Compound & Theory & Remark & Mass per unit volume [g/cm^3] \\
\hline
amorphous Zr60Mo21Al19 alloy (at.%) & ML-DFT-r2SCAN & a learned potential made the glass & 6.56 \\
a-La0.79Y0.21O1.17N0.22 & ML-r2SCAN+rVV10 & a learned potential made the glass & 5.91 \\
a-TeO2–Nb2O5–SrO (59.1 mol% TeO2, 13.6 mol% Nb2O5, 27.3 mol% SrO) & ML-r2SCAN+rVV10 & a learned potential made the glass & 5.06 \\
a-In2O3–Ga2O3–MgO–SnO2 (37.7 mol% In2O3, 16.2 mol% Ga2O3, 30.8 mol% MgO, 15.4 mol% SnO2) & ML-r2SCAN+rVV10 & a learned potential made the glass & 5.98 \\
amorphous Ge37Al33Na30 oxide & ML-r2SCAN+rVV10 & a learned potential made the glass & 3.37 \\
amorphous Fe58Si29P13 & ML-DFT-r2SCAN & a learned potential made the glass & 6.30 \\
a-Ba0.59B0.31Al0.1O0.83N0.25 & ML-r2SCAN+rVV10 & a learned potential made the glass & 4.72 \\
a-Y2O3–SiO2–ZrO2–GeO2 (23.5 mol% Y2O3, 32.1 mol% SiO2, 25.9 mol% ZrO2, 18.5 mol% GeO2) & ML-r2SCAN+rVV10 & a learned potential made the glass & 4.46 \\
amorphous Ge84Y16 oxynitride with 10% N & ML-r2SCAN+rVV10 & a learned potential made the glass & 4.46 \\
a-ZrO2–La2O3–Bi2O3 (94.2 mol% ZrO2, 4.8 mol% La2O3, 1.1 mol% Bi2O3) & ML-r2SCAN+rVV10 & a learned potential made the glass & 5.67 \\
a-SiO2–CaO–GeO2 (78 mol% SiO2, 17 mol% CaO, 5 mol% GeO2) & ML-r2SCAN+rVV10 & a learned potential made the glass & 2.50 \\
a-ZnO–GeO2–Ga2O3–SiO2 (33.1 mol% ZnO, 32 mol% GeO2, 14.3 mol% Ga2O3, 20.6 mol% SiO2) & ML-r2SCAN+rVV10 & a learned potential made the glass & 4.35 \\
amorphous Fe72Zr24W4 alloy (at.%) & ML-DFT-r2SCAN & a learned potential made the glass & 7.90 \\
a-SiO2–Ga2O3–GeO2–Nb2O5 (58.4 mol% SiO2, 21.7 mol% Ga2O3, 17.4 mol% GeO2, 2.5 mol% Nb2O5) & ML-r2SCAN+rVV10 & a learned potential made the glass & 3.27 \\
amorphous Ca84Zr9Mg7 alloy (at.%) & ML-DFT-r2SCAN & a learned potential made the glass & 2.05 \\
amorphous Al89Y11 alloy (at.%) & ML-DFT-r2SCAN & a learned potential made the glass & 3.70 \\
a-Y17Se66S17 (at.%) & ML-r2SCAN+rVV10 & a learned potential made the glass & 4.29 \\
amorphous Al54Y27Si19 oxynitride with 32% N & ML-r2SCAN+rVV10 & a learned potential made the glass & 3.71 \\
amorphous Zn53As26Hf21 oxide & ML-r2SCAN+rVV10 & a learned potential made the glass & 6.19 \\
amorphous Pb73P27 alloy (at.%) & ML-DFT-r2SCAN & a learned potential made the glass & 7.81 \\
a-Ga2O3–ZnO–HfO2 (22.7 mol% Ga2O3, 41.7 mol% ZnO, 35.6 mol% HfO2) & ML-r2SCAN+rVV10 & a learned potential made the glass & 6.75 \\
amorphous Pt51B28Lu21 & ML-DFT-r2SCAN & a learned potential made the glass & 13.99 \\
amorphous Zn85Ge15 oxide & ML-r2SCAN+rVV10 & a learned potential made the glass & 5.32 \\
a-In2O3–ZnO–GeO2–SnO2 (40.8 mol% In2O3, 40.8 mol% ZnO, 14.1 mol% GeO2, 4.2 mol% SnO2) & ML-r2SCAN+rVV10 & a learned potential made the glass & 6.35 \\
a-ZnO–Al2O3 (93 mol% ZnO, 7 mol% Al2O3) & ML-r2SCAN+rVV10 & a learned potential made the glass & 5.13 \\
amorphous Si58Al42 oxynitride with 25% N & ML-r2SCAN+rVV10 & a learned potential made the glass & 2.79 \\
amorphous Hf72Sc28 oxide & ML-r2SCAN+rVV10 & a learned potential made the glass & 8.14 \\
amorphous Hf41La31Al28 oxide & ML-r2SCAN+rVV10 & a learned potential made the glass & 6.89 \\
amorphous Sn23Se48Te29 & ML-r2SCAN+rVV10 & a learned potential made the glass & 5.17 \\
amorphous Mg58Zr32Hf10 oxide & ML-r2SCAN+rVV10 & a learned potential made the glass & 4.84 \\
a-ZrO2–SiO2–Y2O3–Ta2O5 (37.7 mol% ZrO2, 36.5 mol% SiO2, 13.8 mol% Y2O3, 11.9 mol% Ta2O5) & ML-r2SCAN+rVV10 & a learned potential made the glass & 5.12 \\
a-Zr8S92 (at.%) & ML-r2SCAN+rVV10 & a learned potential made the glass & 2.29 \\